Formula, Method, Remark, Electron barrier [eV]
In (001) [I4/mmm] on top of V₂O₅ (001) [P2₁/m], ML-r2SCAN+rVV10 with HSE06 band edges, this method failed a lab check, 0.30
ZrN (100) [Fm-3m] on top of MgO₂H₂ (0001) [P-3m1], ML-r2SCAN+rVV10 with HSE06 band edges, this method failed a lab check, 1.24
"Ag (111) [Fm-3m] on top of BaMoO₄ (112) [I4₁/a], coincidence cell 2", ML-r2SCAN+rVV10 with HSE06 band edges, this method failed a lab check, 1.30
Pm-3m ScPd3(111) on I222 Ag2BaSnS4(100), ML-r2SCAN+rVV10 with HSE06 band edges, this method failed a lab check, 1.00
"P63/mcm Hf5Ge3(10-10) on P42/mnm ZnF2(100), fit 2", ML-r2SCAN+rVV10 with HSE06 band edges, this method failed a lab check, 0.78
"CrSb (10-10) [P6₃/mmc] on top of CuInO₂ (11-20) [R-3m], coincidence cell 2", ML-r2SCAN+rVV10 with HSE06 band edges, this method failed a lab check, 0.37
InTe (110) [Fm-3m] on top of BiSe₂ (100) [C2/m], ML-r2SCAN+rVV10 with HSE06 band edges, this method failed a lab check, 0.27
WC (10-10) [P-6m2] on top of Ba₂ZnBi₂ (110) [Ibam], ML-r2SCAN+rVV10 with HSE06 band edges, this method failed a lab check, 0.28